Learned estimates of DFT results for materials that may not exist

Ni2OZn [No. 11], paired O-on-Zn and Zn-on-O antisites, charge: 0 by ML-DFT-r2SCAN => energy to exchange two nearby atoms 3.10 eV
Ba3PdAg [Cmcm], (010) surface by ML-DFT-r2SCAN => surface energy 0.28 J/m2
Pt3Au2(001) surface [No. 139] by an ML model of the study of adsorption in HSE06 (starting from r2SCAN's structures) => adsorption energy of S by HSE06 -0.01 eV
Rb3Li6Ce2USn4S11 [C2/c] by ML-r2SCAN+rVV10 => hole mass 22.5 m_e